Estimates, from a fitted model

For each compound: ML-estimated thermal conductivity k [W m⁻¹ K⁻¹]; ML-estimated formation enthalpy [eV per atom]; ML-estimated highest optical phonon frequency [cm^-1]; ML-estimated melting point [kelvin]; ML-estimated Debye characteristic temperature [K]
Sr0.85Sn0.15S: 1.48, -2.1, 252, 1841, 300
BeAl2O3.4Se0.6: 8.9, -3.1, 925, 2002, 670
KO8TmW2: 2.91, -2.7, 935, 1566, 310
Sr5Cr2Pd6 (Pbam): 3.05, -0.45, 217, 1131, 200
Ag2Al2O7W: 1.40, -2.2, 953, 1329, 340
OSbSe2Y: 1.65, -1.7, 457, 1313, 220
Ca2C: 5.8, -0.19, 378, 1564, 380
AsPS3 (Pnma, orthorhombic): 1.82, -0.24, 541, 586, 200
Ba0.83Sr0.17F2: 3.14, -4.2, 304, 1503, 290
CoI3K: 0.74, -0.9, 211, 717, 120
BiCuMn: 2.68, 0.02, 190, 892, 190
P2GeBe: 56, -0.36, 602, 1633, 550
GeNb2O6 (Cc, monoclinic): 2.57, -2.5, 904, 1534, 450
Cs3Ho3Sc4Te6S6: 0.99, -1.8, 334, 1621, 210
BiS3Sb: 0.79, -0.31, 320, 923, 200
HfIrSb: 7.5, -1.0, 188, 2255, 270
Cu3NbS3.7Se0.3: 3.19, -0.70, 434, 1392, 290
Zn0.5Ni0.5Cr2Se4: 2.31, -0.69, 301, 1351, 270
Cr12P7Sc2: 5.4, -0.64, 458, 1798, 550
B3Mn4O10Sm: 2.47, -2.6, 1320, 1624, 490
BaFS3SbSr: 0.78, -2.1, 395, 1280, 230
Ca3Ge4Tm2: 7.6, -0.8, 243, 1717, 300
CoTe: 15.1, -0.20, 236, 1293, 270
AgI2Na: 0.351, -0.9, 139, 689, 120
Yb0.8Sc1.2Si2O7: 5.1, -3.5, 1086, 2157, 580
Pt0.99Mg0.01: 63, 0.00, 200, 1968, 240
AsBaGe3 (R-3, rhombohedral): 6.3, -0.49, 246, 1050, 250
Bi5Dy3O12: 1.52, -2.2, 649, 1533, 280
Al2EuTe4: 1.13, -1.0, 337, 1288, 180
La2Sr2SiO7: 1.70, -3.5, 854, 2078, 420
As2Ca2Yb: 2.38, -1.4, 216, 1838, 270
Cu3NbS2.7Se1.3: 2.87, -0.67, 421, 1345, 280